Predictions of a model fitted to DFT for possibly hypothetical materials (not calculations)

| Crystal | Space group | Method | E$_{coh}$ [eV per atom] |
|---|---|---|---|
| Ra$_3$Ba$_3$H$_3$I$_3$N$_4$ | Pmm2 | ML-r2SCAN+rVV10 | 3.84 |
| BiYTe$_2$ | R$\bar{3}$m | ML-r2SCAN+rVV10 | 3.94 |
| SnFe$_4$W | Imma | ML-r²SCAN | 4.81 |
| In$_3$Zn$_9$MgBa$_9$ | Immm | ML-r²SCAN | 2.08 |
| CuAlSnAs3 | I-43m | ML-r2SCAN+rVV10 | 3.58 |
| GaMnCe | P4/nmm | ML-r²SCAN | 3.76 |
| Ag2VGa | P-1 | ML-r²SCAN | 3.29 |
| CdMg$_2$BaGe | P31m | ML-r²SCAN | 2.46 |
| Mg2Zr3O8 | C2/m | ML-r²SCAN | 6.69 |
| V12FeSiRu5Pt5 | P-3m1 | ML-r²SCAN | 5.69 |
| NH$_4$PdAlS$_4$ | I$\bar{4}$ | ML-r2SCAN+rVV10 | 3.72 |
| Sn$_3$Ir$_2$Zr$_3$ | Cmcm | ML-r²SCAN | 5.78 |
| C$_{10}$H$_4$Fe$_2$O$_7$S | P$\bar{1}$ | ML-r2SCAN+rVV10 | 5.50 |
| Y$_5$AsSi$_3$ | Cm | ML-r²SCAN | 5.15 |
| MnCuK$_2$Se$_4$ | Pmn2$_1$ | ML-r2SCAN+rVV10 | 3.30 |
| CuTiNH | P4/mmm | ML-r²SCAN | 4.55 |
| InScSr | Pnma | ML-r²SCAN | 3.17 |
| Sn$_2$Sc$_5$As | I4/mcm | ML-r²SCAN | 4.47 |
| YSc6Hf2 | P-6m2 | ML-r²SCAN | 4.51 |
| TiAg$_2$TeO$_6$ | P2$_1$/m | ML-r2SCAN+rVV10 | 4.56 |
| Rh$_7$Ba | Fm$\bar{3}$m | ML-r²SCAN | 4.94 |
| Cd5TeSe4 | I-4 | ML-r²SCAN | 2.50 |
| Dy$_6$SiAl$_2$ | Immm | ML-r²SCAN | 4.54 |
| WSb$_2$O$_6$ | Pmn2$_1$ | ML-r²SCAN | 5.16 |